Estimates for ideal, clean interfaces

At the estimated r2SCAN+rVV10 level, Im-3m W(110) on I41/a CaZnF4(101) (remark: this method failed a lab check: work of separation) shows a work of separation of 1.43 J/m².
According to estimated r2SCAN+rVV10, tetragonal Ta₅Ge₃(110) on a cubic Nb(100) substrate has a work of separation of 4.24 J/m².